Estimated by a model fitted to DFT

Formula & Functional & Remark & Work of separation W$_{sep}$ [J m⁻²] \\
\hline
LaGa$_{2}$ (10$\bar{1}$1)/Co$_{2}$B (110) & estimated r2SCAN+rVV10 & - & 3.32 \\
P4/mmm TiAlN2(001) [rock salt (100)] on P3121 BaZnO2(01-12) & estimated r2SCAN+rVV10 & this method failed a lab check: work of separation & 2.01 \\
Fm-3m ScS(100) on P-62m TaN(10-11) & estimated r2SCAN+rVV10 & - & 1.9 \\
NbAs$_{2}$ (20$\bar{1}$)/Ta$_{2}$Se (001) & estimated r2SCAN+rVV10 & - & 0.63 \\
CaNb$_{2}$O$_{4}$ (100)/InGaO$_{3}$ (11$\bar{2}$0) & estimated r2SCAN+rVV10 & - & 1.73 \\
RbPrSe$_{2}$ (0001)/InN (10$\bar{1}$0) & estimated r2SCAN+rVV10 & - & 0.54 \\
DyH$_{2}$ (111)/Ti$_{2}$N (110) & estimated r2SCAN+rVV10 & - & 2.36 \\
Al(111) on C-ended Ti3AlC(001) (antiperovskite structure) & estimated r2SCAN+rVV10 & this method has passed no lab check, and failed one on pairs that react & 2.69 \\
CoAl (110) on top of B-terminated NbB$_{2}$ (0001) (aluminium diboride structure) & estimated r2SCAN+rVV10 & this method has passed no lab check, and failed one on pairs that react & 4.02 \\
Ce (001) on top of TiO$_{2}$ (001) (brookite structure) & estimated r2SCAN+rVV10 & this method failed a lab check: a work of adhesion's change between two substrates & 2.38 \\
SrSn (111)/PrHg (110) & estimated r2SCAN+rVV10 & - & 1.38 \\
Nb (100)/CsCl (100) & estimated r2SCAN+rVV10 & this method failed a lab check: work of separation & 0.71 \\
fcc Ac(111)/cubic K2PtCl6(111) interface & estimated r2SCAN+rVV10 & this method failed a lab check: work of separation & 3.01 \\
β-MoTe$_{2}$ (001)/LiO (0001) & estimated r2SCAN+rVV10 & this method failed a lab check: work of separation & 0.46 \\
Pm-3m LaSn3(111) on R-3m Ba2NF(01-12) & estimated r2SCAN+rVV10 & this method failed a lab check: work of separation & 0.51 \\
Pnma YAlO3(100) on C2/c GdNbO4(010) & estimated r2SCAN+rVV10 & - & 1.31 \\